Calculated results with some random noise added

Within approximate DFT-HSE06, a complex of Sc replacing Si and vanadium replacing Si in 4H-carborundum is found to have an E_bind (n-type limit, EF = Ec, isolated defects minus complex) of -0.81 eV.

Within approximate HSE06, the 1NN complex of a vacancy on the O sublattice with B substituting for Mg in MgO (space group Fm-3m) (remark: B_Mg–v_O can rearrange into a lower defect) is found to have a charge-conserving binding energy for B_Mg(-1) + v_O(0) → B_Mg–v_O(-1) of 1.28 eV.

The Ge_Si-N_Si pair in diamond cubic Si was studied in approximate HSE06, where its location of ε(+1/0) above the valence band edge equals 0.7 eV.

Within approximate HSE06, a complex of In at a Ga site and the As vacancy in zinc-blende GaAs (remark: v_As can rearrange into a lower defect) is found to have a binding energy of the complex formed via In_Ga(0) + v_As(-1) → In_Ga–v_As(-1) of 0.02 eV.

The Li_Al-Ti_Al pair in wurtzite AlN was studied in approximate HSE06, where its ε(0/-1) above the valence band maximum equals 1.61 eV.

F at a site normally held by O immediately neighbouring substitutional As on the Ge site in rutile GeO2 (space group P42/mnm) was studied in approximate HSE06, where its charge-conserving binding energy for As_Ge(-1) + F_O(+1) → As_Ge–F_O(0) equals 1.7 eV.

B on Si's site next to C on Si's site in β-Si3N4 was studied in approximate HSE06, where its binding energy (positive if they attract) (B_Si(-1) + C_Si(-2) → B_Si–C_Si(-3)) equals -0.69 eV.

Within approximate HSE06, the 1NN complex of an empty Ga lattice site with the Ca-on-Ga substitution in wurtzite GaN (remark: Ca_Ga–v_Ga(-4) may not be converged; Ca_Ga–v_Ga can rearrange into a lower defect) is found to have an energy released by the reaction Ca_Ga(-1) + v_Ga(-3) → Ca_Ga–v_Ga(-4) of -1.19 eV.

Within approximate HSE06, S on C's site next to interstitial C in C (space group Fd-3m) (remark: the host may rearrange around S_C–C_i(0)) is found to have a ε(+1/0) referenced to the valence band edge of 0.98 eV.

Within approximate HSE06, the nearest-neighbour pair of H at an interstitial site and a single C atom replacing S in 2H-MoS2 (space group P63/mmc) is found to have a binding energy for all-neutral constituents of 2.83 eV.

Ge at a site normally held by Ga immediately neighbouring substitutional Si on the Ga site in β-Ga2O3 (space group C2/m) was studied in approximate HSE06, where its defect-pair binding energy for Ge_Ga(+1) + Si_Ga(+1) → Ge_Ga–Si_Ga(+2) equals -0.45 eV.

The nearest-neighbour configuration of a single O vacancy and a vacancy on the Al sublattice in α-Al2O3 was studied in approximate HSE06 (remark: v_Al can rearrange into a lower defect), where its E_B (neutral) equals 7.89 eV.

N in place of one O atom in polar orthorhombic HfO2 was studied in approximate HSE06, where its (0/-1) level measured from the valence band maximum equals 1.14 eV.

One Ge atom in place of a host La atom adjacent to Ge occupying one La site in hexagonal La2O3 was studied in approximate HSE06, where its transition level above valence band (+2/0) equals 2.76 eV.

Within approximate r2SCAN, Ti in interstitial configuration [+2] in Sc2O3 (bixbyite, unpaired electrons: 2) is found to have a diffusion barrier (in all three dimensions) of 1.77 eV.

Within approximate HSE06, a nearest-neighbor pair of a Zr_Si substitution and hafnium at a silicon site in alpha-quartz SiO2 (space group P3221) is found to have a depth of the 0/-1 level below the CBM of 0.22 eV.

Within approximate HSE06, the Hf_In-V_O complex in bixbyite In2O3 is found to have a binding energy (positive if they attract) (between neutral defects) of -0.28 eV.

B on N's site next to B on N's site in h-BN (space group P63/mmc) was studied in approximate HSE06, where its binding energy for B_N(-1) + B_N(-1) → B_N–B_N(-2) equals 1.19 eV.

A nearest-neighbor pair of Ge in place of one Y atom and Ge substituting for Y in cubic Y2O3 (space group Ia-3) was studied in approximate HSE06, where its binding energy (positive if they attract) (between neutral defects) equals 1.92 eV.

A single W atom replacing Hf immediately neighbouring one H atom in an interstitial position in Hf0.5Zr0.5O2 in hafnia's polar orthorhombic form, with Hf and Zr in alternate (001) planes was studied in approximate HSE06 (remark: some electrons of W_Hf–H_i(-5) may be the host's own; W_Hf–H_i(-5) may not be converged; the host may rearrange around W_Hf–H_i(-5); some electrons of W_Hf(-4) may be the host's own), where its charge-conserving binding energy for W_Hf(-4) + H_i(-1) → W_Hf–H_i(-5) equals -0.27 eV.

Substitutional Zr on the Sn sublattice diffusing with a Sn vacancy in the -4 charge state in rutile SnO2 was studied in approximate r2SCAN, where its migration barrier (in all three dimensions) equals 3.06 eV.

Ag_i, q = +1 in bulk 2H-WS2 was studied in approximate r2SCAN, where its energy barrier for diffusion (excluding formation) (within the (0 0 1) plane) equals 0.22 eV.